amorphous La40Si40Zr20 oxide by ML-r²SCAN with HSE06's shift (remark: a learned potential made the glass; this method failed a lab check) -> estimated Tauc bandgap Eg 5.77 eV
amorphous Fe57Si23P20 oxide by ML-r²SCAN with HSE06's shift (remark: a learned potential made the glass; this method failed a lab check) -> estimated Tauc bandgap Eg 4.36 eV
amorphous Ta60Si40 oxynitride with 22% N by ML-r²SCAN with HSE06's shift (remark: a learned potential made the glass; this method failed a lab check) -> estimated Tauc bandgap Eg 3.83 eV
zirconium-iron-tellurium glass (42 at.% Zr, 39 at.% Fe and 19 at.% Te) by ML-r²SCAN with HSE06's shift (remark: a learned potential made the glass; this method failed a lab check) -> estimated Tauc bandgap Eg 2.59 eV
Si32.3Al4.8O45.3N17.6 glass by ML-r²SCAN with HSE06's shift (remark: a learned potential made the glass; this method failed a lab check) -> estimated Tauc bandgap Eg 5.68 eV
amorphous Zn73W15Sn12 oxide by ML-r²SCAN with HSE06's shift (remark: a learned potential made the glass; this method failed a lab check) -> estimated Tauc bandgap Eg 3.23 eV
amorphous Ba43Hf32La16Mo9 oxide by ML-r²SCAN with HSE06's shift (remark: a learned potential made the glass; this method failed a lab check) -> estimated Tauc bandgap Eg 4.35 eV
Ta18.4Nb6.7Hf4.1O70.8 glass by ML-r²SCAN with HSE06's shift (remark: a learned potential made the glass; this method failed a lab check) -> estimated Tauc bandgap Eg 4.44 eV
germania glass by ML-r²SCAN with HSE06's shift (remark: a learned potential made the glass; this method failed a lab check) -> estimated Tauc bandgap Eg 4.89 eV
B33.5Ge3.6Sr2.8O60.2 glass by ML-r²SCAN with HSE06's shift (remark: a learned potential made the glass; this method failed a lab check) -> estimated Tauc bandgap Eg 6.59 eV
Hf27.8Zn8.3O63.9 glass by ML-r²SCAN with HSE06's shift (remark: a learned potential made the glass; this method failed a lab check) -> estimated Tauc bandgap Eg 5.18 eV
amorphous As40Sb18Te42 by ML-r²SCAN with HSE06's shift (remark: a learned potential made the glass; this method failed a lab check) -> estimated Tauc bandgap Eg 0.61 eV